Estimates, from a fitted model

# ML-estimated band gap E_g [eV]; ML-estimated bulk modulus [GPa]; ML-estimated Debye temperature [K]; ML-estimated atomic volume [Å^3]; ML-estimated energy of formation [eV atom⁻¹]
Ga₂GeSrSe₆: 2.3, 38.7, 220, 26, -1.0
Li0.95Na0.05CdBO3: 4.2, 90, 410, 10.9, -2.2
YAs₀.₃P₀.₇Se₄: 1.8, 37.9, 210, 26, -0.9
RbCeTe₄Ge: 1.2, 17.6, 130, 37, -1.0
Cr₂TeO₅: 2.5, 113, 460, 11.9, -1.9
YRhO₃ (Pnma): 1.8, 195, 470, 11.3, -2.5
Sn₀.₁₅₁₅Ge₀.₈₅₈₅Se: 1.0, 33.8, 210, 24, -0.30
CaSe₀.₀₁S₀.₉₉ (Fm-3m): 4.5, 63, 440, 23, -2.5
Al0.79Zn0.21N: 4.9, 201, 810, 10.6, -1.4
CaMg₁.₃Zn₀.₇N₂: 2.7, 108, 580, 13.1, -0.9
NaIn2Se3Br: 2.2, 22.1, 160, 29, -0.9
La₀.₃₆Lu₀.₆₄As: 0.57, 85, 280, 25, -1.6
Ag₃.₄Ba₆Sn₃.₆S₁₆: 2.1, 44.7, 230, 26, -1.3
Cs2ZnSi0.6Ge2.4Te8: 1.1, 16.2, 140, 36, -0.48
Cd0.06Ga0.85Te0.15As0.94: 1.2, 68, 290, 24, -0.38
CsHoIrSiS₆: 2.1, 39.2, 220, 24, -1.3